ML estimates for known or invented materials

TaAl2GaNiPbO9 [C2/c]; ML-r2SCAN; modulus of rigidity 79 GPa
junction between AlGaAs (Al content 68.75%) and InAlSb (In content 6.25%) grown on InP(001); ML-HSE06 + spin-orbit coupling (remark: this method failed a lab check); valence band lineup (first layer measured from the second layer) -0.7 eV
TlPuO$_{2}$(CO$_{3}$) [P6$_{3}$/mmc, No. 194], (11$\bar{2}$0) surface; ML-r²SCAN+U; ionisation energy 5.7 eV
CdF$_{2}$ (111) (Fm$\bar{3}$m)/RbDyO$_{2}$ (0001) (R$\bar{3}$m), fit 2; ML-r²SCAN+rVV10 with HSE06 band edges (remark: 4f levels left out); valence band lineup (film measured from the substrate) -4.5 eV
ZrAuIn [F$\bar{4}$3m, No. 216], interstitial hydrogen atom (H$_\text{i}$); ML-r²SCAN with HSE06 band edges (remark: further charges may be stable); (1+/0) donor level above the valence band 0.6 eV
1L-ZrNCl on a Hf (0001) electrode; ML-r²SCAN+rVV10; unrelaxed separation energy per unit area 1.1 J/m²
Se$_{3}$H$_{7}$MgNO$_{7}$ [P2$_{1}$2$_{1}$2$_{1}$, No. 19]; ML-r²SCAN+rVV10; effective hole mass 6 mₑ
Ti$_{0.8}$Ge$_{0.2}$Se$_{2}$/4H-SiC; ML-r²SCAN with hybrid band edges (remark: a learned potential made the glass; this method failed a lab check); electron tunneling barrier 0.2 eV